ML estimates (not calculations)

We ran ML-r2SCAN on Si₃₁.₆Mg₃.₅O₆₁N₃.₉ glass (remark: a learned potential made the glass) and found that its formation energy is -2.8 eV/atom. When a H interstitial defect in MoLa₂O₆ (#174) is calculated with ML-DD-RSH-CAM (remark: further charges may be stable), the transition level above valence band (+1/0) is 3.6 eV. When GaLa₂Ge₂ (#25) is calculated with ML-r2SCAN, the plasma frequency is 3.0 eV. We ran ML-r²SCAN+rVV10 on amorphous Si66P23Zr11 oxide (remark: a learned potential made the glass) and found that its Young's modulus is 63 GPa. When PtSc₂CaO₆ (#14) is calculated with ML-HSE06, the predicted band gap is 3.9 eV. When RuMnRbKO₄ (#12) is calculated with ML-r2SCAN, the electronic permittivity is 4.2. When a hafnium nitride (100) contact to monolayer antimony telluride is calculated with ML-r²SCAN+rVV10, the unrelaxed work of separation is 1.6 J/m². When Y₂GeO₅ (010) (#12) is calculated with ML-r2SCAN, the surface energy is 1.3 J/m².